# Properties predicted by machine learning

According to ML-r2SCAN with HSE06 band edges, interstitial N in Sr3Th3BN7 [P21/c] (in the growth that favours it most) (remark: further charges may be stable) has a formation energy with Fermi level in mid gap of 1.61 eV. At the ML-r2SCAN with HSE06 band edges level, the O_{N} defect in orthorhombic SrSi6ON8 [No. 44] (growth conditions giving the lowest defect formation energy) (remark: further charges may be stable) shows a formation energy with Fermi level in mid gap of 0.30 eV. According to ML-r2SCAN with HSE06 band edges, interstitial F in Bi2OSF2 [Pmc21] (in the growth that favours it most) (remark: further charges may be stable) has a formation energy with Fermi level in mid gap of 0.84 eV. At the ML model of the study of a defect (r2SCAN, against HSE06's band edges) level, the Ge_{i} defect in monoclinic strontium molybdate(VI) [No. 13] (remark: further charges may be stable) shows a defect's formation energy in mid-gap, under the growth that favours it of 0.82 eV. According to an ML model of the study of a defect (r2SCAN, against HSE06's band edges), the S_{O} defect in tetragonal tin(IV) oxide [No. 136] (remark: further charges may be stable) has a defect's formation energy in mid-gap, under the growth that favours it of 2.45 eV. At the ML model of the study of a defect (r2SCAN, against HSE06's band edges, with one trapped carrier's self-interaction removed) level, the Sb_{Te} defect in orthorhombic Ac3AlTe6 (actinium aluminum telluride) [No. 36] (remark: further charges may be stable) shows a defect's formation energy in mid-gap, under the growth that favours it of 1.04 eV. According to an ML model of the study of a defect (r2SCAN, against HSE06's band edges), the Cu_{i} defect in orthorhombic CsMg2BiTe (cesium magnesium bismuth telluride) [No. 62] (remark: further charges may be stable) has a defect's formation energy in mid-gap, under the growth that favours it of 1.23 eV. At the ML-r2SCAN with HSE06 band edges level, Er on Ag's site in wurtzite-stannite Ag2HgSnS4 (in the growth that favours it most) (remark: further charges may be stable) shows a formation energy with Fermi level in mid gap of 1.12 eV. At the ML-r2SCAN with HSE06 band edges level, the V_{Sn} defect in tetragonal K2MgSnS4 (potassium magnesium tin sulfide) [No. 82] (growth conditions giving the lowest defect formation energy) (remark: further charges may be stable) shows a formation energy with Fermi level in mid gap of 2.27 eV. At the ML-r2SCAN+rVV10 with HSE06 band edges level, the H_{Se} defect in monoclinic In(SeH)Se [No. 9] (growth conditions giving the lowest defect formation energy) (remark: further charges may be stable) shows a formation energy with Fermi level in mid gap of 1.38 eV. At the ML-r2SCAN with HSE06 band edges level, the K_{Ba} defect in tetragonal Ba2Mg2TiP4 (barium magnesium titanium phosphide) [No. 132] (growth conditions giving the lowest defect formation energy) (remark: further charges may be stable) shows a formation energy with Fermi level in mid gap of 0.45 eV. At the ML model of the study of a defect (r2SCAN, against HSE06's band edges) level, the H_{i} defect in cubic ordered In0.75Al0.25P [No. 215] (remark: further charges may be stable) shows a defect's formation energy in mid-gap, under the growth that favours it of 1.81 eV. According to ML-r2SCAN+rVV10 with HSE06 band edges, the Si_{Ba} defect in monoclinic Ba2CaAl2P4 (barium calcium aluminum phosphide) [No. 12] (growth conditions giving the lowest defect formation energy) (remark: further charges may be stable) has a formation energy with Fermi level in mid gap of 2.01 eV. At the ML-r2SCAN with HSE06 band edges level, the V_{S} defect in monoclinic Rb3YNp2S6 (rubidium yttrium neptunium sulfide) [No. 12] (growth conditions giving the lowest defect formation energy) (remark: further charges may be stable) shows a formation energy with Fermi level in mid gap of 0.81 eV. At the ML-r2SCAN with HSE06 band edges level, the Zn_{Hg} defect in orthorhombic HgZn2Te3 (mercury zinc telluride) [No. 43] (growth conditions giving the lowest defect formation energy) (remark: further charges may be stable) shows a formation energy with Fermi level in mid gap of -0.01 eV. According to ML-r2SCAN+rVV10 with HSE06 band edges, the Sc_{Se} defect in tetragonal InSe3 (indium selenide) [No. 113] (growth conditions giving the lowest defect formation energy) (remark: further charges may be stable) has a formation energy with Fermi level in mid gap of 2.30 eV. At the ML-r2SCAN with HSE06 band edges level, the O_{i} defect in rhombohedral ZnHfO3 (zinc hafnium oxide) [No. 161] (growth conditions giving the lowest defect formation energy) (remark: further charges may be stable) shows a formation energy with Fermi level in mid gap of 2.36 eV. According to ML-r2SCAN with HSE06 band edges, the Yb_{Sr} defect in monoclinic Sr2PtSbO6 [No. 12] (growth conditions giving the lowest defect formation energy) (remark: further charges may be stable) has a formation energy with Fermi level in mid gap of 0.70 eV. At the ML model of the study of a defect (r2SCAN, against HSE06's band edges) level, interstitial H in AgI [Pnma] (remark: further charges may be stable) shows a defect's formation energy in mid-gap, under the growth that favours it of 2.04 eV. According to ML-r2SCAN+rVV10 with HSE06 band edges, Cl on Se's site in InSbSe [Pm] (in the growth that favours it most) (remark: further charges may be stable) has a formation energy with Fermi level in mid gap of 0.89 eV. At the ML-r2SCAN with HSE06 band edges level, Mg on In's site in In2GeS4 [Pnma] (in the growth that favours it most) (remark: further charges may be stable) shows a formation energy with Fermi level in mid gap of 0.39 eV. At the ML-r2SCAN with HSE06 band edges level, the S_{Sm} defect in orthorhombic CsSmCdS3 (cesium samarium cadmium sulfide) [No. 63] (growth conditions giving the lowest defect formation energy) (remark: further charges may be stable) shows a formation energy with Fermi level in mid gap of 1.67 eV. According to ML-r2SCAN with HSE06 band edges, the Al_{i} defect in orthorhombic Al4SnO7 (aluminum tin oxide) [No. 31] (growth conditions giving the lowest defect formation energy) (remark: further charges may be stable) has a formation energy with Fermi level in mid gap of 3.60 eV. According to ML-r2SCAN with HSE06 band edges, the V_{Mg} defect in tetragonal MgZrN2 (magnesium zirconium nitride) [No. 141] (growth conditions giving the lowest defect formation energy) (remark: further charges may be stable) has a formation energy with Fermi level in mid gap of 3.74 eV.